{"compound": "Cd0.3125Zn0.6875Se/Mg0.9375Zn0.0625Se interface on Zn0.75Cd0.25Se(110)", "method": "ML-HSE06+SOC", "remark": "this method failed a lab check", "VBO (Zn0.6875Cd0.3125Se − Zn0.0625Mg0.9375Se) [eV]": 0.77}
{"compound": "In0.1875Al0.125Ga0.6875As/Hg0.5625Zn0.125Mg0.3125S0.875Se0.125 interface on InP(001)", "method": "ML-HSE06+SOC", "remark": "this method failed a lab check", "VBO (In0.1875Al0.125Ga0.6875As − Hg0.5625Zn0.125Mg0.3125S0.875Se0.125) [eV]": 1.02}
{"compound": "Ga0.875Al0.125As/In0.3125Ga0.6875As0.625P0.375 interface on GaAs(001)", "method": "ML-HSE06+SOC", "remark": "this method failed a lab check", "VBO (Al0.125Ga0.875As − In0.3125Ga0.6875As0.625P0.375) [eV]": 0.01}
{"compound": "In0.8125Al0.1875As0.5625P0.4375/Al0.5625In0.4375As interface on InP(001)", "method": "ML-HSE06+SOC", "remark": "this method failed a lab check", "VBO (In0.8125Al0.1875As0.5625P0.4375 − In0.4375Al0.5625As) [eV]": 0.03}
{"compound": "In0.6875Al0.3125As0.5625P0.4375/GaAs0.5Sb0.5 on AlAs0.875Sb0.125(001)", "method": "ML-HSE06+SOC", "remark": "this method failed a lab check", "VBO (In0.6875Al0.3125As0.5625P0.4375 − GaAs0.5Sb0.5) [eV]": -0.78}
{"compound": "Sn0.09375Si0.90625/Ge0.25Si0.75 interface on Si0.75Ge0.25(110)", "method": "ML-HSE06+SOC", "remark": "this method failed a lab check", "VBO (Si0.90625Sn0.09375 − Si0.75Ge0.25) [eV]": 0.13}
{"compound": "Al0.5Ga0.5As0.625P0.375/In0.9375Al0.0625As on In0.625Al0.375As(001)", "method": "ML-HSE06+SOC", "remark": "this method failed a lab check", "VBO (Al0.5Ga0.5As0.625P0.375 − In0.9375Al0.0625As) [eV]": -0.18}
{"compound": "Ga0.6875In0.3125P/MgS interface on AlP(001)", "method": "ML-HSE06+SOC", "remark": "this method failed a lab check", "VBO (In0.3125Ga0.6875P − MgS) [eV]": 2.08}
{"compound": "In0.25Al0.75As/In0.8125Al0.1875As on GaAs0.5Sb0.5(001)", "method": "ML-HSE06+SOC", "remark": "this method failed a lab check", "VBO (In0.25Al0.75As − In0.8125Al0.1875As) [eV]": -0.31}
{"compound": "Ge0.21875Si0.78125/Al0.875Ga0.125As interface on Ge(110)", "method": "ML-HSE06+SOC", "remark": "this method failed a lab check", "VBO (Si0.78125Ge0.21875 − Ga0.125Al0.875As) [eV]": 0.57}
{"compound": "Al0.75Ga0.25Sb/Al0.6875Ga0.3125As0.3125Sb0.6875 on InAs(001)", "method": "ML-HSE06+SOC", "remark": "this method failed a lab check", "VBO (Al0.75Ga0.25Sb − Al0.6875Ga0.3125As0.3125Sb0.6875) [eV]": 0.10}
{"compound": "Al0.125Ga0.875As0.5625Sb0.4375/AlAs0.3125P0.1875Sb0.5 on GaSb(001)", "method": "ML-HSE06+SOC", "remark": "this method failed a lab check", "VBO (Al0.125Ga0.875As0.5625Sb0.4375 − AlAs0.3125P0.1875Sb0.5) [eV]": 0.42}